Estimates, from a fitted model

ML-estimated effective electron mass [m_e]:
Si0.03Hf0.97N1.33 (Fm-3m) is 0.482